Learned estimates of DFT results for known or invented materials (not first-principles results).

Calculations on the ML HfSe2/VTe2 interface with ML-r²SCAN+rVV10 yield a work per unit area to rigidly separate the interface of 0.27 J m⁻².
With ML-r²SCAN+rVV10, we obtain for the ML GaTe/Ru (11-20) interface a work per unit area to rigidly separate the interface of 2.28 J m⁻².
Calculations on the ML MoS2/VSe2 interface with ML-r²SCAN+rVV10 yield a work per unit area to rigidly separate the interface of 0.31 J m⁻².
Calculations on the ML ZrSe2/HfN (100) interface with ML-r²SCAN+rVV10 yield a work per unit area to rigidly separate the interface of 1.79 J m⁻².
With ML-r²SCAN+rVV10, we obtain for the ML HfS2/Ru (0001) interface a work per unit area to rigidly separate the interface of 1.62 J m⁻².
With ML-r²SCAN+rVV10, we obtain for the ML Bi2Se3/TiS2 interface a work per unit area to rigidly separate the interface of 0.25 J m⁻².
With ML-r²SCAN+rVV10, we obtain for the ML ZrSe2/W (110) interface a work per unit area to rigidly separate the interface of 1.82 J m⁻².
Calculations on the ML ZrS3/Sn (100) interface with ML-r²SCAN+rVV10 yield a work per unit area to rigidly separate the interface of 0.36 J m⁻².
Calculations on monolayer MoS2 on TaN(100) with ML-r²SCAN+rVV10 yield a work per unit area to rigidly separate the interface of 1.63 J m⁻².
With ML-r²SCAN+rVV10, we obtain for the ML BiOBr/Zr (0001) interface a work per unit area to rigidly separate the interface of 1.59 J m⁻².
Calculations on the ML PbI2/V (110) interface with ML-r²SCAN+rVV10 yield a work per unit area to rigidly separate the interface of 2.62 J m⁻².
Calculations on the ML GaS/Zr (0001) interface with ML-r²SCAN+rVV10 yield a work per unit area to rigidly separate the interface of 5.73 J m⁻².